Surrogate-model predictions

According to estimated HSE06, a defect pair of Li on the Al site and Ta on the Al site in α-aluminium oxide (remark: shallow levels aren't counted) has a (1−/2−) charge transition level above the VBM of 6.88 eV. At the estimated HSE06 level, a defect pair of La on the Zr site and a Hf monovacancy in hafnium zirconate (Pc) (chemically ordered alloy) (remark: shallow levels aren't counted) shows a (1−/2−) charge transition level above the VBM of 1.89 eV.